Pd8Zn2Sb (space group C2/m), (51-1) surface / an ML model of the study of adsorption in HSE06 (starting from r2SCAN's structures) / E_ads(S) from HSE06: -1.18 eV